Learned estimates of DFT results for possibly hypothetical materials (not simulated directly):

| Crystal | Theory | Remark | Density ρ [g/cc] |
|---|---|---|---|
| melt-quenched amorphous Fe–Al–W (55 at.% Fe, 37 at.% Al and 8 at.% W) | ML-r2SCAN meta-GGA | a learned potential made the glass | 6.9 |
| amorphous B66Sr18Nb16 oxide | ML-r²SCAN+rVV10 | a learned potential made the glass | 3.2 |
| glassy TaAlCaOx (Ta:Al:Ca = 72:18:10) | ML-r²SCAN+rVV10 | a learned potential made the glass | 6.7 |
| amorphous Ta6S72As22 | ML-r²SCAN+rVV10 | a learned potential made the glass | 2.9 |
| glassy Si-Y-O-N (cation ratio Si:Y = 51:49, N/(N+O) = 0.32) | ML-r²SCAN+rVV10 | a learned potential made the glass | 4.1 |
| glassy lanthanum silicon titanium oxide (Si/(La+Si+Ti) = 0.07, Ti/(La+Si+Ti) = 0.04) | ML-r²SCAN+rVV10 | a learned potential made the glass | 6.0 |
| glassy Hf–Ge–Se–S (6 at.% Hf, 13 at.% Ge, 69 at.% Se and 12 at.% S) | ML-r²SCAN+rVV10 | a learned potential made the glass | 4.2 |
| glassy Al-Ca-O-N (cation ratio Al:Ca = 63:37, N/(N+O) = 0.37) | ML-r²SCAN+rVV10 | a learned potential made the glass | 3.0 |
| amorphous Co78Hf12Na10 | ML-r2SCAN meta-GGA | a learned potential made the glass | 8.8 |
| glassy SiYZrOx (Si:Y:Zr = 43:37:20) | ML-r²SCAN+rVV10 | a learned potential made the glass | 4.1 |
| amorphous Hf52Ge32Si16 oxide | ML-r²SCAN+rVV10 | a learned potential made the glass | 6.4 |
| amorphous Y52Lu48 oxide | ML-r²SCAN+rVV10 | a learned potential made the glass | 7.1 |
| glassy PbGeWOx (Pb:Ge:W = 63:22:15) | ML-r²SCAN+rVV10 | a learned potential made the glass | 7.4 |
| amorphous Se43S57 | ML-r²SCAN+rVV10 | a learned potential made the glass | 3.0 |
| glassy silicon barium boron oxide (Ba/(Si+Ba+B) = 0.08, B/(Si+Ba+B) = 0.06) | ML-r²SCAN+rVV10 | a learned potential made the glass | 2.5 |
| amorphous Sr46Si46Ba8 oxide | ML-r²SCAN+rVV10 | a learned potential made the glass | 3.8 |
| amorphous Zn75Si12Sn8W5 oxide | ML-r²SCAN+rVV10 | a learned potential made the glass | 5.4 |
| melt-quenched amorphous Co–Ca–B (44 at.% Co, 17 at.% Ca and 39 at.% B) | ML-r2SCAN meta-GGA | a learned potential made the glass | 5.2 |
| glassy YBaOx (Y:Ba = 71:29) | ML-r²SCAN+rVV10 | a learned potential made the glass | 5.1 |
| amorphous Hf52Lu41Si7 oxide | ML-r²SCAN+rVV10 | a learned potential made the glass | 8.9 |
| glassy SrLaOx (Sr:La = 59:41) | ML-r²SCAN+rVV10 | a learned potential made the glass | 5.1 |
| glassy SnZnWOx (Sn:Zn:W = 58:29:13) | ML-r²SCAN+rVV10 | a learned potential made the glass | 6.5 |
| amorphous Ge35Si4S41Te20 | ML-r²SCAN+rVV10 | a learned potential made the glass | 3.8 |
| glassy TeHfZnOx (Te:Hf:Zn = 74:15:11) | ML-r²SCAN+rVV10 | a learned potential made the glass | 6.0 |
| glassy LaHfTiOx (La:Hf:Ti = 59:32:9) | ML-r²SCAN+rVV10 | a learned potential made the glass | 7.0 |
| amorphous Nb95Ge5 oxide | ML-r²SCAN+rVV10 | a learned potential made the glass | 4.1 |
| glassy MgNaOx (Mg:Na = 68:32) | ML-r²SCAN+rVV10 | a learned potential made the glass | 2.7 |
| glassy Sc–Ca–Se (50 at.% Sc, 34 at.% Ca and 16 at.% Se) | ML-r²SCAN+rVV10 | a learned potential made the glass | 2.7 |
| melt-quenched amorphous Co–Cu–Ti–Zr (48 at.% Co, 21 at.% Cu, 20 at.% Ti and 11 at.% Zr) | ML-r2SCAN meta-GGA | a learned potential made the glass | 7.7 |
| amorphous Hf54W42La4 oxide | ML-r²SCAN+rVV10 | a learned potential made the glass | 7.2 |
| amorphous Al43Ba29Hf28 oxide | ML-r²SCAN+rVV10 | a learned potential made the glass | 5.6 |
| amorphous Sb62Ge10Te28 | ML-r²SCAN+rVV10 | a learned potential made the glass | 6.0 |